Estimates from a network trained on simulations for materials that may not exist (not simulated directly):

With ML-r²SCAN, we obtain for Cs4ZnO3 (P-3m1, #164) an electronic dielectric permittivity ε_el (r2SCAN meta-GGA) of 3.4. With ML-r2SCAN and r2SCAN+rVV10, we obtain for C10H13N5O4 (P2_1, #4) a high-frequency dielectric constant ε_∞ of 2.8. Calculations on Na2AlRhO4 (C2/m) with ML-r²SCAN yield an electronic dielectric permittivity ε_el (r2SCAN meta-GGA) of 4.2. Calculations on BaRuI6 (P-31m, #162) with ML-r²SCAN yield an electronic dielectric permittivity ε_el (r2SCAN meta-GGA) of 6.6. With ML-HSE06, we obtain for BiGa2OF7 (Imm2) a high-frequency dielectric constant ε_∞ of 2.5. With ML-r²SCAN, we obtain for BaCa4Si2N6 (C2/c) a high-frequency dielectric constant ε_∞ of 5.0. Calculations on MgF2 (Pnma, #62) with ML-r²SCAN yield an electronic dielectric permittivity ε_el (r2SCAN meta-GGA) of 2.0. Calculations on KLuZnF6 (Pnma, #62) with ML-PBE0 yield a high-frequency dielectric constant ε_∞ of 2.1.